Crystal & Symmetry & System & Method & Remark & Result \\
\hline
dashkovaite (magnesium formate dihydrate) & - & - & ML-r2SCAN+rVV10 & - & CBM effective mass 5 m_0 \\
monoclinic Mg2BeS3 & Pm & - & ML-DFT-r2SCAN & - & predicted bandgap energy 4.1 eV \\
ZnTe/InxGa1−xP (x = 0.375) interface, pseudomorphic on GaSb(110) & - & - & ML-HSE06 with spin–orbit coupling & this method failed a lab check & conduction band offset of In0.375Ga0.625P with respect to ZnTe -1.3 eV \\
cubic Th4GeP3 & Pm-3m & - & ML-r2SCAN+rVV10 & - & formation enthalpy -1.5 eV/atom \\
tetragonal PdCu3Au4 & P4/mmm & (1 0 4) slab & ML-DFT-r2SCAN & - & work function 5.0 eV \\
monoclinic Sr3IrO6 & P21/c & - & ML-DFT-HSE06 & - & high-frequency dielectric constant 4.6 \\
monoclinic Na(C8H6ON4Te)(PF6) & Cm & - & ML-DFT-HSE06 & - & predicted bandgap energy 2.8 eV \\
olivine-type LiScSiO4 & - & (1 2 1) slab & ML-DFT-r2SCAN & - & E_vac − E_VBM 6.7 eV \\
monoclinic LaTa3O9 & P21/m & (1 0 -2) slab & ML-RPBE & - & RPBE adsorption energy of OH 1.8 eV \\
orthorhombic NaZnAlF6 & Pnma & - & ML-DFT-r2SCAN & - & electronic dielectric permittivity εel (r2SCAN meta-GGA) 2.0 \\
interface between crystalline Hf3AlC4 and amorphous Al2O3 & - & - & ML-DFT-r2SCAN & a learned potential made the glass & work of separation W_sep without relaxation 3.0 J m-2 \\
PbSnxTi1−xO3 (x = 0.5)/SrSnO3 interface, pseudomorphic on NaTa0.5Sb0.5O3(001) & - & - & an ML model of a dielectric-dependent hybrid with spin–orbit coupling & this method failed a lab check & conduction band offset of SrSnO3 with respect to PbSn0.5Ti0.5O3 0.1 eV \\